Values estimated by a neural network for materials that may not exist:

Crystal  Functional  Remark  Formation energy [eV/atom]
amorphous In0.82Te0.18Ox  ML-r2SCAN+rVV10  a learned potential made the glass  -1.7